At the ML-hybrid DFT (HSE06) level, Sb on Sn's site in Ba3Sn2 (P43212) (remark: further charges may be stable) shows an E(0/+) - E_VBM of 0.7 eV.
At the ML-hybrid DFT (HSE06) level, a substitutional Ni impurity at the Ga site in GaAlS₃ (Cmc2₁) (remark: further charges may be stable) shows an E(0/+) - E_VBM of 0.2 eV.
At the ML-r2SCAN with HSE06 band edges level, a substitutional N impurity at the O site in BaGa₄O₇ (Pmn2₁) (remark: further charges may be stable) shows an E(0/+) - E_VBM of 1.0 eV.
At the ML-DD-RSH-CAM level, a Mg-on-Ge antisite defect in Sr₂MgGe₆Se₅S₁₀ (Pc) (remark: further charges may be stable) shows an E(0/+) - E_VBM of 1.0 eV.
At the ML-hybrid DFT (HSE06) level, a substitutional Re impurity at the Mg site in LaMg₂TaN₄ (Pmn2₁) (remark: further charges may be stable) shows an E(0/+) - E_VBM of 2.7 eV.
According to ML-hybrid DFT (HSE06), Cr on Cu's site in BaCuSeF (P4/nmm) (remark: further charges may be stable) has an E(0/+) - E_VBM of 0.8 eV.
At the ML-r2SCAN with HSE06 band edges level, an In-site vacancy in Ag₂In₂Se₃S (C2) (remark: further charges may be stable) shows an E(0/+) - E_VBM of 0.3 eV.
According to ML-r2SCAN with HSE06 band edges, a Ge-site vacancy in Sr₃Ge₆Sb₂As₂P₆ (P1) (remark: further charges may be stable) has an E(0/+) - E_VBM of 0.1 eV.
According to ML-hybrid DFT (HSE06), a substitutional Te impurity at the Ba site in NaBaB₅O₉ (P2₁/c) (remark: further charges may be stable) has an E(0/+) - E_VBM of 2.7 eV.
According to ML-hybrid DFT (HSE06), a substitutional Ba impurity at the K site in RbK₃P₂O₇ (C222₁) (remark: further charges may be stable) has an E(0/+) - E_VBM of 6.0 eV.
According to ML-hybrid DFT (HSE06), a substitutional Cu impurity at the Be site in HgBeSe₂ (I-42d) (remark: further charges may be stable) has an E(0/+) - E_VBM of 0.1 eV.
At the ML-hybrid DFT (HSE06) level, an O-on-Sn antisite defect in PtSnO₄ (C2/m) (remark: further charges may be stable) shows an E(0/+) - E_VBM of 0.8 eV.
According to ML-DD-RSH-CAM, a Pd interstitial in PdO₂ (palladium(IV) oxide) (Pbcn) (remark: further charges may be stable) has an E(0/+) - E_VBM of 1.5 eV.
According to ML-hybrid DFT (HSE06), Al on N's site in In3AlN4 (I-42m) (remark: further charges may be stable) has an E(0/+) - E_VBM of 1.5 eV.
At the ML-r2SCAN with HSE06 band edges level, a substitutional Sr impurity at the Ag site in Ag₂V₄S₁₁ (C2) (remark: further charges may be stable) shows an E(0/+) - E_VBM of 0.8 eV.
According to ML-hybrid DFT (HSE06), a substitutional Si impurity at the Al site in Al₂CS (P-4m2) (remark: further charges may be stable) has an E(0/+) - E_VBM of 1.1 eV.